All values below are estimates from a machine-learned model of what the named method would give, not calculations or measurements. Some random noise has been added.

According to ML-predicted HSE06, the pair binding strength (energy by which the neutral pair lies below its separate neutral constituents) for Sc occupying one Ge site and one Sc atom in an interstitial position in adjacent positions in the SiGe, ordered as zinc blende (the real alloy is random) lattice equals 2.1 eV.
The defect-pair binding energy (all species neutral, positive for attraction) for Bi at a site normally held by Zn with a single Al interstitial as its nearest neighbour in ZnO (P63mc), according to ML-predicted HSE06, is about 0.6 eV.
Here the best-site segregation energy for the Mo3Ga/Si(001) heterointerface hosting Be substituting for Si (remark: an idealized interface) is given by ML-predicted r2SCAN as -2.7 eV.
ML-predicted HSE06 | the first-neighbour pair formed by the Co interstitial and Pt at a site normally held by Si in ZrSiO4 (I41/amd) | pair binding strength (energy by which the neutral pair lies below its separate neutral constituents) | 5.7 eV
What does ML-predicted r2SCAN give for the relaxed film-substrate work of separation of a layer of Al3Sc(111) on a substrate of IrO2(110) (rutile structure) with P impurities at 1.3e15 cm⁻² sandwiched between them (remark: not checked against measurements)? 1.1 J/m2.
If ML-predicted r2SCAN is used for a single Na interstitial at the junction of Sc3Si5 and Ge(001) (remark: an idealized interface), the resulting minimum segregation energy (interface minus semiconductor interior, at the most favourable site) is about -1.40 eV.
ML-predicted HSE06 puts the defect binding energy (pair and separate parts all uncharged, positive means bound) for the nearest-neighbour configuration of an extra Na atom between lattice sites and interstitial H in ZnS (F-43m) at about 1.6 eV.
With ML-predicted HSE06, the pair binding energy (energy of the isolated neutral defects minus that of the neutral pair) for substitutional Bi on the O site next to As at a site normally held by Hf in polar orthorhombic HfO2 is 6.4 eV.
The ML-predicted HSE06 data give the incremental interstitial binding energy for a monovacancy with three N substituted in its first shell in Si (Fd-3m) after capturing the Ag_i defect (remark: all defects neutral) as about 3.18 eV.
